Learned estimates of DFT results for possibly hypothetical materials (not simulated directly)

Formula & Symmetry & Theory & Mean electron effective mass [m_e] \\
\hline
Be2GeON2 & P-4m2 & ML-r2SCAN & 0.40 \\